A fitted model's guesses for real and hypothetical materials (not simulated directly)

| formula | symmetry | system | theory | remark | result |
|---|---|---|---|---|---|
| trigonal Cs$_{2}$PbF$_{6}$ | P$\bar{3}$m1 | - | ML-r²SCAN | - | electron effective mass 1.12 m_0 |
| rhombohedral AgCrSe$_{2}$ | R$\bar{3}$m | (10$\bar{1}$1) surface plane | ML-r2SCAN+D4 | - | ionization energy 5.24 eV |
| monoclinic ZrNiO$_{3}$ | C2 | - | ML-r2SCAN+U | - | effective hole mass 6.2 m_0 |
| YZn3As3 | I4/m | temperature: 300 | ML-r2SCAN+rVV10 | - | average lattice thermal conductivity κ$_{L}$ at 300 K without isotope scattering (Boltzmann transport equation, r2SCAN) 1.72 W/(m·K) |
| WN/Si (111) contact | - | - | ML-r2SCAN with HSE06 band edges | this method failed a lab check | Φ$_{Bn}$ 0.32 eV |
| junction between InAs$_{0.3125}$P$_{0.6875}$ and In$_{0.375}$Al$_{0.625}$P, pseudomorphic on In$_{0.3125}$Ga$_{0.6875}$As$_{0.9375}$P$_{0.0625}$(001) | - | - | ML-HSE06 + SOC | this method failed a lab check | VBO (first layer − the second layer) 0.50 eV |
| cubic BaPd$_{3}$Nb$_{16}$F$_{48}$ | F$\bar{4}$3m | - | ML-HSE06 | - | estimated band gap 0.99 eV |
| ErPt$_{3}$/AlGaAs$_{2}$ (110) contact | - | - | ML-r2SCAN with HSE06 band edges | this method failed a lab check; 4f levels left out | Φ$_{Bn}$ 0.95 eV |
| MgCd2Se2S | Imm2 | - | ML-HSE06 | - | estimated band gap 2.32 eV |
| ZnH2Se2O8 | P21/c | - | ML-PBE0 | - | estimated band gap 6.08 eV |
| monoclinic Sr$_{23}$BeHf$_{4}$O$_{32}$ | Cm | (010) surface plane | ML-r²SCAN | - | ionization energy 3.71 eV |
| cubic ordered MgTe$_{0.25}$Se$_{0.75}$ | P$\bar{4}$3m | point defect Se$_\text{i}$, Δμ at the growth limit of lowest defect ΔH$_{f}$ | ML-r2SCAN+rVV10 with HSE06 band edges | further charges may be stable | ΔH$_{f}$ (E$_{F}$ = E$_{VBM}$ + E$_{g}$/2) 2.11 eV |
| tetragonal Rb$_{2}$ZnO$_{2}$ | I4/mmm | - | ML-r2SCAN+U+rVV10 | - | estimated band gap 2.65 eV |
| largely disordered Cd electrode on a-ZrO$_{2}$ | - | - | ML-r²SCAN | a learned potential made the glass; this method failed a lab check | effective workfunction Φ$_{eff}$ 3.88 eV |
| 1L-MoSe$_{2}$/RhTe$_{2}$ interface | - | - | ML-r2SCAN+rVV10 with HSE06 band edges | this method failed a lab check | Φ$_{Bn}$ 0.99 eV |
| Ba3Ni4Ge4 | Immm | neutral Ba vacancy, Ba-rich | ML-r²SCAN | - | defect formation energy 2.89 eV |
| junction between In$_{0.9375}$Al$_{0.0625}$P and In$_{0.25}$Al$_{0.75}$As, pseudomorphic on InAs$_{0.25}$P$_{0.75}$(001) | - | - | ML-HSE06 + SOC | this method failed a lab check | CBO (second layer − the first layer) 0.44 eV |
| β-Al1.5In0.5O3/β-Al0.5In0.25Ga1.25O3 on β-Al0.5Ga1.5O3(001) | - | - | an ML model of a dielectric-dependent hybrid + SOC | this method failed a lab check | VBO (first layer − the second layer) -0.30 eV |
| triclinic TeS | P1 | point defect P$_\text{S}$, Δμ at the growth limit of lowest defect ΔH$_{f}$ | ML-r2SCAN+rVV10 with HSE06 band edges | further charges may be stable | ΔH$_{f}$ (E$_{F}$ = E$_{VBM}$ + E$_{g}$/2) 1.07 eV |
| SiGe (110)/MoO$_{3}$ (100) interface | - | - | ML-r2SCAN+rVV10 | this method failed a lab check | work of separation 1.29 J m-2 |
| monoclinic PbSc$_{2}$O$_{4}$ | C2/m | (010) surface plane | ML-r2SCAN+rVV10 | - | specific surface energy 0.83 J m-2 |
| AgLi7Al2 | I4/mmm | (100) surface | ML-r²SCAN | - | specific surface energy 0.65 J m-2 |
| I41/amd TiO2(101) on Cmcm Ta3N5(001), fit 3 | - | - | ML-r2SCAN+rVV10 | this method failed a lab check | work of separation 1.52 J m-2 |
| monoclinic MgSnAs$_{8}$ | P2$_{1}$ | temperature: 300 | ML-r²SCAN | - | average lattice thermal conductivity κ$_{L}$ at 300 K without isotope scattering (Boltzmann transport equation, r2SCAN) 2.22 W/(m·K) |